Approximate values from a learned model for possibly hypothetical materials.

crystal  symmetry  system  functional  remark  result
TlSbSe  No. 8  I_Se center, in the growth that favours it most  ML-r2SCAN+rVV10 with HSE06 band edges  further charges may be stable  formation energy with Fermi level in mid gap 0.93 eV
CsAgTe2  No. 129  neutral Vac_Cs center, Cs-rich  ML-r2SCAN+rVV10  -  formation energy 3.29 eV
Pd2Ti3  No. 139  -  ML-PBEsol  -  phonon-limited resistivity at 300 K 34.2 μΩ cm
Bi(0001)/LaGaO3(100) interface  -  -  ML-r2SCAN+rVV10  this method failed a lab check  work of separation 0.41 J/m²
YRbTe4  No. 125  -  ML-r2SCAN  -  hole mass 0.37 m_e
GaLa2Ge2 (310) surface  No. 127  -  ML-r2SCAN  -  surface energy 0.85 J/m²
film of crystalline MoTaN2 on amorphous Al2O3  -  -  ML-r2SCAN  a learned potential made the glass  unrelaxed work of separation 1.25 J/m²
SnS2  No. 166  Al_Sn center  ML-DD-RSH-CAM  further charges may be stable  transition level above valence band (+1/0) 0.66 eV
MnLiTe2  No. 58  -  ML-r2SCAN+rVV10  -  formation energy -0.70 eV per atom
Ga2Pd3Tb  No. 65  -  ML-r2SCAN  4f levels left out  estimated band gap 0.00 eV
Ca4PNSe  No. 63  neutral Vac_N center, N-rich  ML-r2SCAN+rVV10  -  formation energy 3.39 eV
Sr4P2O  I4/mmm  -  ML-r2SCAN  -  shear modulus 35.3 GPa
As–Te–S glass (35 at.% As, 32 at.% Te and 33 at.% S)  -  -  ML-r2SCAN with HSE06's shift  a learned potential made the glass; this method failed a lab check  estimated Tauc gap 1.03 eV
amorphous Ta87Si8Zn5 oxide  -  -  ML-r2SCAN+rVV10  a learned potential made the glass  Young's modulus 90 GPa
Bi  No. 166  isolated Ag solute atom  ML-r2SCAN+rVV10  -  heat of solution from its element 1.09 eV
Hf-Zr-Si-O-N glass (cation ratio Hf:Zr:Si = 56:27:17, N/(N+O) = 0.36)  -  -  ML-r2SCAN  a learned potential made the glass  static dielectric constant 21.3
In0.8125Ga0.1875As0.6875P0.3125/In0.25Al0.75As0.6875Sb0.3125 heterostructure, coherently strained to (001)-oriented AlAs0.25Sb0.75  -  -  ML-HSE06 + spin-orbit coupling  this method failed a lab check  hole barrier from the first layer into the second -0.07 eV
amorphous B54N31H15 at 2.640 g/cm³  -  -  ML-r2SCAN  a learned potential made the glass  static dielectric constant 9.4
Sn2Cu4Er3Ge2  No. 71  -  ML-r2SCAN  -  phonon-limited resistivity at 300 K 19.1 μΩ cm
β-Al1.5In0.25Ga0.25O3/β-Al0.5In0.25Ga1.25O3 heterostructure, coherently strained to (001)-oriented β-Lu2O3  -  -  an ML model of a dielectric-dependent hybrid + spin-orbit coupling  this method failed a lab check  electron barrier from the first layer into the second -0.60 eV
NiBi2/ZnO(0001) interface  -  -  ML-r2SCAN with HSE06 band edges  this method failed a lab check  electron barrier -0.48 eV
Si-Y-Al-O-N glass (cation ratio Si:Y:Al = 68:25:7, N/(N+O) = 0.23)  -  -  ML-r2SCAN  a learned potential made the glass  formation energy -2.67 eV/atom
ZrCs4Se4  No. 121  -  ML-r2SCAN+rVV10  -  electron effective mass 1.17 electron masses
Zr2KSbSe6  No. 72  Sb_Zr center, in the growth that favours it most  ML-r2SCAN with HSE06 band edges  further charges may be stable  formation energy with Fermi level in mid gap 0.51 eV
GdSBr  No. 62  -  ML-r2SCAN+rVV10  -  electron effective mass 4.4 electron masses
ZrLa4Sb5 (100) surface  No. 87  -  ML-PBEsol  -  surface energy 0.67 J/m²
monolayer PtSe2 on WSi2(110)  -  -  ML-r2SCAN+rVV10 with HSE06 band edges  this method failed a lab check  electron barrier 0.91 eV
MgIr2Ga3  Cmmm  -  ML-PBEsol  -  formation energy -0.39 eV per atom
Yb2C2O7  No. 227  -  ML-HSE06  -  electronic permittivity 3.27
Tl(H2S)(SH)  P-1  -  ML-HSE06  -  estimated band gap 3.10 eV
BaMgSi2O6  No. 61  -  ML-r2SCAN+U  -  estimated band gap 5.35 eV
CdCa2SrO4  No. 44  -  ML-r2SCAN+rVV10  -  electron effective mass 0.41 electron masses